{"formula": "ZnCr2O6", "sg": "P-1", "xc": "ML-HSE06", "predicted bandgap energy [eV]": 2.45}
{"formula": "AlNiAg2F7 weberite", "xc": "ML-r2SCAN+U", "hole effective mass mp* [m₀]": 19.4}
{"formula": "Ge2O3", "sg": "#2", "xc": "ML-r2SCAN+U", "hole effective mass mp* [m₀]": 1.34}
{"formula": "Fe3Sr3NGe2O14", "sg": "#150", "xc": "ML-r2SCAN+U", "αV/3 at 300 K [ppm/°C]": 7.0}
{"formula": "Si0.4B0.34Ge0.26O1.83 glass", "xc": "ML-r2SCAN", "remark": "a learned potential made the glass", "static relative permittivity": 4.14}
{"formula": "glassy Co0.33Sr0.26Fe0.23Zr0.18", "xc": "ML-r2SCAN", "remark": "a learned potential made the glass", "dens. [g cm⁻³]": 5.29}
{"formula": "MnLiI3", "sg": "#12", "case": "temp. 300 K", "xc": "ML-r2SCAN+U+rVV10", "monoisotopic lattice thermal conductivity [W m⁻¹ K⁻¹]": 0.90}
{"formula": "rubidium cadmium tribromide (RbCdBr3)", "sg": "#62", "case": "(001) face, from the bulk band edges", "xc": "ML-HSE06", "ionization potential [eV]": 7.36}
{"formula": "osmium (0001) contact to single-layer gallium selenide", "xc": "ML-r2SCAN+rVV10 with HSE06 band edges", "remark": "this method failed a lab check", "electron injection barrier [eV]": 0.87}
{"formula": "BaCa(CO3)2", "sg": "P321", "case": "Tm on Ca's site, in the growth that favours it most", "xc": "ML-r2SCAN with HSE06 band edges", "remark": "further charges may be stable", "formation energy with the Fermi level at midgap [eV]": 0.36}
{"formula": "Ti3Pt5 on AlGaSb2(001)", "xc": "ML-r2SCAN", "interfacial energy [J/m2]": 0.54}
{"formula": "zirconium silicon telluride contact to single-layer zirconium triselenide", "xc": "ML-r2SCAN+rVV10 with HSE06 band edges", "remark": "this method failed a lab check", "electron injection barrier [eV]": 0.41}